Machine-learning estimates, not calculations

Compound  Functional  Remark  Ideal work of separation [J/m^2]
tetragonal MgH2(110) on rhombohedral B(10-11)  estimated r2SCAN+rVV10  -  2.67
cubic HfMo2(110) on rhombohedral CdCN2(11-20)  estimated r2SCAN+rVV10  this method failed a lab check: work of separation  2.38
fluorite-type PbF2(110) covered by CoAl(110)  estimated r2SCAN+rVV10  this method failed a lab check: a work of adhesion's change between two substrates  0.88
tetragonal Ba2SnO4(001) on trigonal SrMg2Bi2(0001)  estimated r2SCAN+rVV10  -  1.05
orthorhombic SrZrO3(010) on orthorhombic PdSe2(001)  estimated r2SCAN+rVV10  -  0.68
orthorhombic Li2PdO2(001) on tetragonal SrTiN2(001)  estimated r2SCAN+rVV10  -  1.5
hexagonal Zn(0001) on tetragonal AlInP2(100) [zincblende (110)]  estimated r2SCAN+rVV10  this method failed a lab check: work of separation  0.8
Rh(111) on SrO(110) (rock salt structure)  estimated r2SCAN+rVV10  this method failed a lab check: a work of adhesion's change between two substrates  1.55
rhombohedral MgTiO3(01-12) on cubic Na2O(110)  estimated r2SCAN+rVV10  -  1.23
P4/nmm PaAs2(001) on Pm-3m Ti3AlC(100)  estimated r2SCAN+rVV10  -  3.98
cubic FeNi3(110) on cubic C(110)  estimated r2SCAN+rVV10  this method failed a lab check: work of separation  4.58
Fd-3m NdMg2(111) on P63mc AlN(0001)A  estimated r2SCAN+rVV10  this method failed a lab check: work of separation  3.32
tetragonal ZrO2(100) on monoclinic YTaO4(001)  estimated r2SCAN+rVV10  -  1.67
P-4m2 CdZnTe2(001) [zincblende (100)] on Pm-3m BaSnO3(100)  estimated r2SCAN+rVV10  -  1
cubic BaO(100) on tetragonal ZnAl2Se4(001)  estimated r2SCAN+rVV10  -  1.27
delafossite-type PtCoO2(11−20) covered by Ta(110)  estimated r2SCAN+rVV10  this method has passed no lab check, and failed one on pairs that react  4.36
cubic MgAu(111) on cubic Ba3SnO(100)  estimated r2SCAN+rVV10  -  1.61
cubic GaP(110) on rhombohedral AgInO2(01-12)  estimated r2SCAN+rVV10  -  1
cubic Mo(110) on tetragonal AgInTe2(110)  estimated r2SCAN+rVV10  this method failed a lab check: work of separation  2.09
hexagonal PdTe(10-10) on orthorhombic SrZnO2(100)  estimated r2SCAN+rVV10  this method failed a lab check: work of separation  0.54
P4/n SrBr2(110) on P-3m1 MgI2(0001)  estimated r2SCAN+rVV10  -  0.18
Co2Si-type Ni2Si(101) covered by Fe(110)  estimated r2SCAN+rVV10  this method has passed no lab check, and failed one on pairs that react  4.6
rhombohedral LaCuO2(01-12) on tetragonal Ba2PbO4(112)  estimated r2SCAN+rVV10  -  1.3
cubic LaSe(100) on cubic Pd13Te3(100)  estimated r2SCAN+rVV10  -  2.42
cubic LaPb3(100) on cubic Na2Te(110)  estimated r2SCAN+rVV10  this method failed a lab check: work of separation  0.71
P6222 NbSi2(10-10) on Fm-3m Co2MnAl(110)  estimated r2SCAN+rVV10  -  3.56
P63/mmc Tl(10-11) on Pnma PtGe(001)  estimated r2SCAN+rVV10  -  1.36
orthorhombic Cu3Ge(001) on cubic ZrN(100)  estimated r2SCAN+rVV10  -  1.92
hexagonal Re(10-10) on monoclinic GdTaO4(010)  estimated r2SCAN+rVV10  this method failed a lab check: work of separation  1.26
cubic YSe(100) on tetragonal Mo3B2(110)  estimated r2SCAN+rVV10  -  2.52
tetragonal Gd2BiO2(001) on cubic Na(100)  estimated r2SCAN+rVV10  -  1.37
P6/mmm BaAg5(0001) on I41/amd Mo2N(001)  estimated r2SCAN+rVV10  -  1.99